Calculated results with some random noise added

At the approximate HSE06 level, Mg occupying one C site next to a single N atom replacing C in C (space group Fd-3m) shows a E_B (neutral) of 5.64 eV. According to approximate HSE06, Sn on the Ga site beside Be in place of one Ga atom in beta-Ga2O3 (space group C2/m) has a binding energy of the complex formed via Be_Ga(0) + Sn_Ga(+1) → Be_Ga–Sn_Ga(+1) of 0.12 eV.